Machine-learning estimates, not calculations

* MgTi2O5(001) deposited on cubic CdS(110): ML-r²SCAN+rVV10 work of separation 0.59 J/m²
* Cr(110) on Si-terminated CoSi(111) (FeSi structure): ML-r²SCAN+rVV10 (remark: this method has passed no lab check, and failed one on pairs that react) work of separation 3.93 J/m²
* I4/mmm MoSi2(110) on P6/mmm FeSn(0001): ML-r²SCAN+rVV10 work of separation 3.87 J/m²
* Ta2Ni(110) deposited on Ag(111): ML-r²SCAN+rVV10 work of separation 3.38 J/m²
* P4132 Nb3Al2C(100) on C2/c Nb2O5(111): ML-r²SCAN+rVV10 (remark: this method failed a lab check: work of separation) work of separation 2.85 J/m²
* Au(110) deposited on ScSb(100): ML-r²SCAN+rVV10 work of separation 1.7 J/m²
* CuGaSe2(101) deposited on Ar(100): ML-r²SCAN+rVV10 work of separation 0.13 J/m²
* Pmmn Ag3Sn(001) on I41/amd ZrSiO4(110): ML-r²SCAN+rVV10 (remark: this method failed a lab check: work of separation) work of separation 0.46 J/m²
* CuAu(101) on MoSi-terminated Mo3Si(001) (A15 structure): ML-r²SCAN+rVV10 (remark: this method has passed no lab check, and failed one on pairs that react) work of separation 3.17 J/m²
* P-4m2 AlInP2(100) [zincblende (110)] on Fdd2 Ba3P4(010): ML-r²SCAN+rVV10 work of separation 0.97 J/m²
* Na(110) on WO3(001) (monoclinic tungsten trioxide structure): ML-r²SCAN+rVV10 (remark: this method failed a lab check: a work of adhesion's change between two substrates) work of separation 1.83 J/m²
* GaAs(100) deposited on Ga2Se3(010): ML-r²SCAN+rVV10 work of separation 0.72 J/m²
* B13C2(01-12) deposited on Ba3P4(110): ML-r²SCAN+rVV10 (remark: this method failed a lab check: work of separation) work of separation 1.47 J/m²
* WB(001) deposited on Ag(100): ML-r²SCAN+rVV10 work of separation 2.5 J/m²
* P3121 GaPO4(0001) on P63/mmc BaAgSb(0001): ML-r²SCAN+rVV10 work of separation 2.16 J/m²
* Co2FeAl(110) deposited on YSe(100): ML-r²SCAN+rVV10 work of separation 1.97 J/m²